Machine-learning estimates, not calculations

| compound | space group | case | theory | remark | result |
|---|---|---|---|---|---|
| monoclinic HfO2 | No. 14 | (Ta_{Hf}–Ti_{Hf}) defect complex | estimated HSE | shallow levels aren't counted | transition level above valence band (-2/-3) 5.63 eV |
| wurtzite GaN | P63mc | Nb on Ga's site next to interstitial Li | ML-predicted HSE | - | binding energy (positive if they attract) (Nb_Ga(0) + Li_i(+1) → Nb_Ga–Li_i(+1)) 0.27 eV |
| 2H-WSe2 | No. 194 | (Li_{W}–N_{Se}) defect complex | ML-HSE | - | binding energy (positive if they attract) (between neutral defects) 0.64 eV |
| wurtzite ZnO | P63mc | interstitial Be next to interstitial Cl | ML-HSE | - | binding energy (positive if they attract) (Fermi level at the valence band's top) -0.75 eV |
| 3C-SiC | No. 216 | (Te_{C}–V_{Si}) defect complex | ML-estimated HSE | shallow levels aren't counted | transition level above valence band (+2/+1) 0.04 eV |
| ordered Hf0.5Zr0.5O2 | No. 7 | (Ti_{Zr}–W_{Hf}) defect complex, ordered arrangement of the alloy atoms | ML-estimated HSE | shallow levels aren't counted | transition level above valence band (0/-1) 3.8 eV |
| beta-Ga2O3 | - | (Ca_{Ga}–F_{i}) defect complex | ML-predicted HSE | - | binding energy (positive if they attract) (between neutral defects) 1.14 eV |
| tin oxide (SnO) | No. 129 | Pd diffusing interstitially, tetragonal, 1+ charge state | ML-estimated r²SCAN | - | migration barrier 0.69 eV |